Machine-learning estimates, not calculations

surrogate r2SCAN+rVV10 gives P63/mmc ZrNi3(10-10) on Cmc21 Bi2GeO5(110) (remark: this method failed a lab check: work of separation) a separation work of 2.89 J m⁻².
surrogate r2SCAN+rVV10 gives a Fm-3m sodium selenide (110)/R-3c aluminum fluoride (10-14) junction a separation work of 0.97 J m⁻².
surrogate r2SCAN+rVV10 predicts that a Pm-3m thorium monotelluride (110)/Pnma yttrium orthoaluminate (001) junction (remark: this method failed a lab check: work of separation) has a separation work of 1.95 J m⁻².
surrogate r2SCAN+rVV10 gives a Cmcm Nb2B3(111)/R-3m bismuth(01-12) junction a separation work of 1.85 J m⁻².